Approximate values: calculated results with some random noise added.

In the approximate r²SCAN description of the Si0.5Ge0.5/Si(111) interface (remark: the alloy is an ordered stand-in), the conduction-band edge of Si0.5Ge0.5 above that of Si is about 0.06 eV.
In the approximate HSE06 description of B on Al's site next to B on Al's site in wurtzite AlN (P63mc), the binding energy of the complex (neutral pair from neutral constituents, > 0 is attractive) is -0.05 eV.
The predicted impurity-vacancy binding energy (positive for attraction) for Cr migration by the vacancy mechanism in Ru (P63/mmc, hcp, on Ru's site, paired with a vacancy of Ru), using approximate r²SCAN, is 0.01 eV.
For the electron barrier height shift of the antimony dopant replacing silicon at site 1 of atomic plane 2 (coordinated by 4 Si) at the interface between silicon and amorphous Pt0.50Si0.50, sample 4, approximate HSE06 + SOC yields -0.4 eV.
For chlorine substituting for tellurium adjacent to a tellurium-site vacancy in cubic ZnTe (remark: Cl_Te–v_Te(0) can rearrange into a lower defect; the host may rearrange around Cl_Te–v_Te(0); v_Te can rearrange into a lower defect), the approximate HSE06 binding energy of the complex (neutral pair from neutral constituents, > 0 is attractive) is about 0.89 eV.
According to approximate r²SCAN, the segregation energy from bulk Si for Cu as an interstitial at the interface of Ge on Si(001) (0.84×10¹⁴ per cm²) (remark: another sort of site lies lower) equals about 0.0 eV.
The predicted valence-band edge of the film above that of the substrate for a film of orthorhombic ZrO2(100) on rhombohedral Ge4As2Te7(0001), using approximate r2SCAN+rVV10 with HSE06 band edges, is about -3.39 eV.
With the approximate HSE06 + SOC functional, the electron barrier height shift for Sn for Ge in plane 1 (site 4, with 2 Ti and 2 Si as neighbours) at a contact of amorphous Ti0.50(Si,Ge)0.50 on Si0.5Ge0.5, wide sample 5 works out to 0.00 eV.
Estimated n-SBH for the O-terminated diamond(111)/TaSi2 interface (remark: this method failed its lab check) (approximate r2SCAN with HSE06 band edges): 2.83 eV.
Approximate HSE06 + SOC valence-band edge of the first layer above that of the second layer for the GaAs0.5625Sb0.4375–ZnS0.4375Te0.5625 heterointerface, strained to GaAs0.5625Sb0.4375 (110): 0.81 eV.
If you need the migration energy (Em) for three-dimensional transport for interstitial hydrogen diffusion in ZrO2 (P4_2/nmc, tetragonal, tetragonal, q = +1), approximate r²SCAN gives about 0.38 eV.
Within the approximate HSE06 approximation, the binding energy of the complex (Ga_{Ge}^1- + In_{Ge}^1- + h⁺ → (Ga_{Ge}–In_{Ge})^1-, > 0 is attractive) for Ga on Ge's site next to In on Ge's site in diamond-cubic Ge (Fd-3m) takes the value about 0.05 eV.
The approximate r2SCAN (VASP, on a learned potential's structure, coarse mesh) number for the segregation energy normalised per defect of a Σ9(221) GB in molybdenum containing a monovacancy at the large-volume site is -0.39 eV.
For reference, the approximate r²SCAN transition level ε(0/2-) measured from the VBM for oxygen substituting for fluorine adjacent to yttrium substituting for calcium in fluorite CaF2 (remark: the host may rearrange around O_F–Y_Ca(-2)) is 8.20 eV.
